Neural-network predictions for real and hypothetical materials (not calculations):

K3La2AcS6 (C2/m) / ML-r2SCAN+rVV10 / estimated band gap E_g: 3.01 eV
Sr2Ti4As4PIr11 (Amm2) / ML-r2SCAN+rVV10 / estimated band gap E_g: 0.00 eV